Within ML-r2SCAN+rVV10, RbGa3F8 (P-1) is found to have a volume of 14.8 Å³/atom.
Within ML-DFT (r2SCAN), a neutral missing iron atom (V_Fe) in Rh₂FeTi₅ (Amm2) is found to have a total magnetic moment change ΔM upon vacancy formation of -0.003 μ_B.
Within ML-DFT (r2SCAN), BaV(BF4)F6 (Pnma) is found to have a splitting between the top valence band and the next same-spin band of 0.000 eV.
Within ML-DFT (r2SCAN), Cr4CdFeS8 (Cmc21) is found to have a μ0M of 0.275 T.
tantalum(110) on ZrNi₃(0001) was studied in ML-r2SCAN+rVV10, where its closest atomic contact across the interface equals 2.51 Å.
Within ML-DFT (r2SCAN), GaCu₄Sc₂Ge (Amm2) is found to have a plasmonic FOM (−Re ε/Im ε) at 633 nm of 0.05.
Within ML-DFT (r2SCAN), In3Mn13 (Amm2) is found to have a reflectance at a wavelength of 450 nm of 44.7 %.
GaAu (Cmcm) was studied in ML-DFT (r2SCAN), where its incompressibility K equals 99 GPa.